formula	symmetry	functional	Δn at 589 nm
orthorhombic MnBaO2	No. 59	ML-r²SCAN+U shifted to the HSE06 gap	0.053
orthorhombic ReAgSr2O6	No. 31	ML-r²SCAN shifted to the HSE06 gap	0.074
monoclinic KCrC2N2	No. 15	ML-r²SCAN shifted to the HSE06 gap	1.09
orthorhombic PbDy2BaO5	No. 62	ML-r²SCAN+U shifted to the HSE06 gap	0.028
rhombohedral RhCo2KCl8	No. 148	ML-r²SCAN+U+rVV10 shifted to the HSE06 gap	0.0230
monoclinic VSr2N3	No. 15	ML-r²SCAN shifted to the HSE06 gap	0.164
orthorhombic PdTl3F6	No. 69	ML-r²SCAN shifted to the HSE06 gap	0.39
triclinic C16H15AgN4O3Te	No. 2	ML-r²SCAN+rVV10 shifted to the HSE06 gap	0.44
tetragonal Na7O2Br2F	No. 139	ML-r²SCAN shifted to the HSE06 gap	0.0045
tetragonal ordered ZnTe0.875S0.125	No. 111	ML-r²SCAN+rVV10 shifted to the HSE06 gap	0.0178
orthorhombic SrCsI3	No. 62	ML-r²SCAN+rVV10 shifted to the HSE06 gap	0.0064
monoclinic InAsO4	No. 15	ML-r²SCAN shifted to the HSE06 gap	0.055